Estimated by a model fitted to DFT

{"formula": "α-quartz silica", "sg": "P3221", "case": "Ag_Si-As_Si", "xc": "surrogate HSE", "remark": "shallow levels aren't counted", "E(4-/2-) - E_VBM [eV]": 6.63}
{"formula": "hafnia", "sg": "Pca21", "case": "diffusion of the In_Hf-V_Hf complex, polar orthorhombic, q = -5", "xc": "surrogate r²SCAN", "migration barrier [eV]": 2.36}
{"formula": "alpha-SnO", "sg": "P4/nmm", "case": "F on O's site next to interstitial Fe", "xc": "ML-estimated HSE", "binding energy of the complex for F_O^{+} + Fe_i^{0} -> (F_O–Fe_i)^{+} (energy cost of separating the pair) [eV]": 0.12}
{"formula": "4H-SiC", "sg": "P63mc", "case": "Ni on Si's site next to interstitial K", "xc": "estimated HSE", "binding energy of the complex for neutral pair from neutral constituents (energy cost of separating the pair) [eV]": 2.99}